Within ML-r²SCAN with HSE06's shift, amorphous Zn36Al24W22Zr18 oxide (remark: a learned potential made the glass; this method failed a lab check) is found to have an estimated Tauc gap of 4.28 eV.
glassy indium-germanium-arsenic-sulfur (4 at.% In, 48 at.% Ge, 18 at.% As and 30 at.% S) was studied in ML-r²SCAN with HSE06's shift (remark: a learned potential made the glass; this method failed a lab check), where its estimated Tauc gap equals 0.57 eV.
amorphous Zr62Co33Bi5 oxide was studied in ML-r²SCAN with HSE06's shift (remark: a learned potential made the glass; this method failed a lab check), where its estimated Tauc gap equals 4.18 eV.
Within ML-r²SCAN with HSE06's shift, glassy silver-antimony-tellurium-selenium (21 at.% Ag, 20 at.% Sb, 15 at.% Te and 44 at.% Se) (remark: a learned potential made the glass; this method failed a lab check) is found to have an estimated Tauc gap of 0.83 eV.
Within ML-r²SCAN with HSE06's shift, amorphous Ta65Zr24Si8Al3 oxide (remark: a learned potential made the glass; this method failed a lab check) is found to have an estimated Tauc gap of 4.80 eV.
Within ML-r²SCAN with HSE06's shift, amorphous Zr84Se16 oxide (remark: a learned potential made the glass; this method failed a lab check) is found to have an estimated Tauc gap of 4.67 eV.
amorphous Si62Al19Ni19 oxide was studied in ML-r²SCAN with HSE06's shift (remark: a learned potential made the glass; this method failed a lab check), where its estimated Tauc gap equals 5.26 eV.
glassy Hf<sub>22</sub>Si<sub>6.9</sub>Al<sub>4.5</sub>Sr<sub>1</sub>O<sub>65.6</sub> was studied in ML-r²SCAN with HSE06's shift (remark: a learned potential made the glass; this method failed a lab check), where its estimated Tauc gap equals 5.74 eV.
amorphous Ga30Ge24B15Se31 was studied in ML-r²SCAN with HSE06's shift (remark: a learned potential made the glass; this method failed a lab check), where its estimated Tauc gap equals 1.09 eV.
amorphous In19Sb10Te66Se5 was studied in ML-r²SCAN with HSE06's shift (remark: a learned potential made the glass; this method failed a lab check), where its estimated Tauc gap equals 0.73 eV.
amorphous Si47B35Ba18 oxynitride with 33% N was studied in ML-r²SCAN with HSE06's shift (remark: a learned potential made the glass; this method failed a lab check), where its estimated Tauc gap equals 5.11 eV.
Within ML-r²SCAN with HSE06's shift, amorphous As12Si7Te81 (remark: a learned potential made the glass; this method failed a lab check) is found to have an estimated Tauc gap of 0.65 eV.
Within ML-r²SCAN with HSE06's shift, glassy Al<sub>21.9</sub>Y<sub>13.8</sub>B<sub>4.9</sub>O<sub>56.4</sub>N<sub>3</sub> (remark: a learned potential made the glass; this method failed a lab check) is found to have an estimated Tauc gap of 5.38 eV.
amorphous Al53Zn31Te10Na6 oxide was studied in ML-r²SCAN with HSE06's shift (remark: a learned potential made the glass; this method failed a lab check), where its estimated Tauc gap equals 4.01 eV.
amorphous Ge64Al23Cr13 oxynitride with 5% N was studied in ML-r²SCAN with HSE06's shift (remark: a learned potential made the glass; this method failed a lab check), where its estimated Tauc gap equals 4.42 eV.
amorphous Y59Te26Ga7In8 oxide was studied in ML-r²SCAN with HSE06's shift (remark: a learned potential made the glass; this method failed a lab check), where its estimated Tauc gap equals 3.95 eV.
amorphous Si44Al34Y22 oxide was studied in ML-r²SCAN with HSE06's shift (remark: a learned potential made the glass; this method failed a lab check), where its estimated Tauc gap equals 6.41 eV.
Within ML-r²SCAN with HSE06's shift, glassy Al<sub>16</sub>Ta<sub>11.9</sub>Si<sub>6.1</sub>O<sub>66</sub> (remark: a learned potential made the glass; this method failed a lab check) is found to have an estimated Tauc gap of 5.02 eV.
amorphous Si76Al20Y4 oxide was studied in ML-r²SCAN with HSE06's shift (remark: a learned potential made the glass; this method failed a lab check), where its estimated Tauc gap equals 6.78 eV.
amorphous Hf52Si26Ti12La10 oxide was studied in ML-r²SCAN with HSE06's shift (remark: a learned potential made the glass; this method failed a lab check), where its estimated Tauc gap equals 4.48 eV.
amorphous Si9Ge9Te82 was studied in ML-r²SCAN with HSE06's shift (remark: a learned potential made the glass; this method failed a lab check), where its estimated Tauc gap equals 0.66 eV.
Within ML-r²SCAN with HSE06's shift, glassy germanium-tellurium-selenium (27 at.% Ge, 31 at.% Te and 42 at.% Se) (remark: a learned potential made the glass; this method failed a lab check) is found to have an estimated Tauc gap of 1.01 eV.
glassy Te<sub>17.3</sub>Ge<sub>6.5</sub>Zr<sub>4.6</sub>Nb<sub>4.2</sub>O<sub>67.4</sub> was studied in ML-r²SCAN with HSE06's shift (remark: a learned potential made the glass; this method failed a lab check), where its estimated Tauc gap equals 3.80 eV.
glassy Zr<sub>16.7</sub>Ti<sub>9</sub>Hf<sub>7.7</sub>O<sub>66.7</sub> was studied in ML-r²SCAN with HSE06's shift (remark: a learned potential made the glass; this method failed a lab check), where its estimated Tauc gap equals 4.37 eV.